ML-r²SCAN+rVV10 with HSE06 band edges predicts that a substitutional tin impurity at the antimony site (SnSb) in cubic potassium antimonide (No. 225) (remark: further charges may be stable) has a trap level Et − Ev (+/0) of 0.49 eV.